# Machine-learning estimates

We ran ML-r2SCAN on a dilute Mn solute in Ti (P63/mmc) and found that its heat of solution ΔH_sol from the pure element is 0.12 eV. We ran ML-r2SCAN on Hf in dilute solid solution in Pd (palladium) (Fm-3m, cubic) and found that its heat of solution ΔH_sol from the pure element is -3.78 eV. We ran ML-r2SCAN on Pd in dilute solid solution in Sn (elemental tin) (I4_1/amd, tetragonal) and found that its heat of solution ΔH_sol from the pure element is -0.49 eV. When Fe in dilute solid solution in bcc lanthanum metal is calculated with ML-r2SCAN, the heat of solution ΔH_sol from the pure element is 1.11 eV.